Machine-learning estimates, not calculations

Within ML-predicted hybrid DFT (HSE06), a barium-on-hafnium substitution adjacent to the beryllium interstitial (Ba_Hf–Be_i) in baddeleyite-type HfO2 is found to have an association energy for (Ba_Hf–Be_i)′′ formed from Ba_Hf′′ + Be_i^{×} (> 0 is attractive) of 0.5 eV.

A native aluminum interstitial adjacent to the fluorine interstitial (Al_i–F_i) in α-Al2O3 was studied in ML-estimated hybrid DFT (HSE06), where its association energy for n-type limit, EF = Ec (> 0 is attractive) equals 0.4 eV.

A gold-on-silicon substitution adjacent to a lithium-on-silicon substitution (Au_Si–Li_Si) in 4H-CSi (P63mc) was studied in ML-estimated hybrid DFT (HSE06), where its association energy for (Au_Si–Li_Si)′′ formed from Au_Si′ + Li_Si′ (> 0 is attractive) equals 0.37 eV.